ML-r2SCAN with HSE06 band edges predicts that Hf2Au on GaN(000-1) (remark: this method failed a lab check) has an n-type barrier height of 0.4 eV.